Estimated by a model fitted to DFT

1. 2H-WS2 (P63/mmc), S on W's site next to Ti on W's site: ML-HSE06 E_bind (positive means attraction) for EF at the CBM -0.37 eV
2. zinc blende SiGe, P_Si–Ta_Ge, an ordered alloy: ML-HSE06 (remark: shallow levels aren't counted) (+/0) thermodynamic transition level above the valence band edge 0.79 eV
3. aluminum nitride (AlN), Ga_Al–Sn_Al: estimated HSE06 (remark: shallow levels aren't counted) (+/−) thermodynamic transition level above the valence band edge 4.49 eV
4. BAs (F-43m), Hf migration by the interstitial mechanism, zinc-blende, charge 0: ML-predicted r²SCAN migration barrier 2.7 eV
5. h-boron nitride (P6_3/mmc, no. 194), K_B–Li_B: ML-predicted HSE06 E_bind (positive means attraction) for EF at the VBM 2.94 eV
6. 2H-tungsten diselenide (P6_3/mmc, no. 194), O_Se–Ta_W: estimated HSE06 (remark: shallow levels aren't counted) (0/−) thermodynamic transition level above the valence band edge 0.07 eV
7. CuAu-type InGaAs2, Mo_In–Sn_In, an ordered alloy: ML-HSE06 E_bind (positive means attraction) for EF at the CBM -0.03 eV
8. cuprite cuprous oxide (Pn-3m, no. 224), migration of the palladium interstitial, q = +1: ML-estimated r²SCAN migration barrier 0.62 eV